Properties predicted by machine learning for possibly hypothetical materials (not simulated directly).

crystal & space group & functional & elastic stiffness C33 [GPa] \\
\hline
Hf3Ag4Y & R-3m, No. 166 & ML-r²SCAN & 160 \\
PdCuZn3 & I4mm & ML-r²SCAN & 154 \\
Pd4Pt2Ag & R-3m & ML-r²SCAN & 290 \\
MnKO4 & P21/c, No. 14 & ML-r²SCAN & 38 \\
AgIn3P2Se2 & P1 & ML-r2SCAN+rVV10 & 85 \\
La2Cu7Ga & P-4m2 & ML-r²SCAN & 113 \\
Sn2Ba3As4 & C2/c, No. 15 & ML-r2SCAN+rVV10 & 65 \\
Sn3InAg4Ba2 & P-4m2, No. 115 & ML-r²SCAN & 77 \\
Sr2AlSb3 & P-4m2 & ML-r²SCAN & 62 \\
Ra3Zn3TeO14P2 & P321, No. 150 & ML-r²SCAN & 146 \\
IrHg & P-6m2, No. 187 & ML-r²SCAN & 220 \\
K3AlF6 & Pna21 & ML-r²SCAN & 66 \\
NbCrGeC & P-3m1 & ML-r²SCAN & 290 \\
Zn5Ga9Ge5BN20 & I-4 & ML-r²SCAN & 307 \\
LaCu2Pd4 & R-3m, No. 166 & ML-r²SCAN & 198 \\
Hf8Al3Fe3S4 & Fmm2 & ML-r²SCAN & 232 \\
Ca8Fe2Si10IrRu2 & P4/mmm, No. 123 & ML-r²SCAN & 131 \\
Hf3TaC2S2 & P3m1 & ML-r²SCAN & 351 \\
Ta6Zr5 & C2/m & ML-r²SCAN & 197 \\
Li2ClF & P4/nmm, No. 129 & ML-r²SCAN & 67 \\
Rh2YGeSi & I4mm, No. 107 & ML-r²SCAN & 242 \\
Y7Zr8NbN16 & P-1 & ML-r²SCAN & 405 \\
PdHg2F8 & C2/m, No. 12 & ML-r²SCAN & 99 \\
Ba2O3 & P21/m, No. 11 & ML-r2SCAN+rVV10 & 97 \\
Y2Ca3Te2S3O & P63, No. 173 & ML-r²SCAN & 98 \\
Cu15SiGe2 & Fmm2, No. 42 & ML-r²SCAN & 222 \\
ordered Ba0.5Sr0.5IrIn & P-3m1, No. 164 & ML-r²SCAN & 60 \\
SnAgSr & Imm2, No. 44 & ML-r²SCAN & 82 \\
Sc6Al2O & P21/c & ML-r²SCAN & 142 \\
RhCoAl9Ac & Fmm2, No. 42 & ML-r²SCAN & 170 \\
HgAgBa2S3 & C2/m, No. 12 & ML-r2SCAN+rVV10 & 71 \\
VRhSe4 & Cm, No. 8 & ML-r2SCAN+rVV10 & 132 \\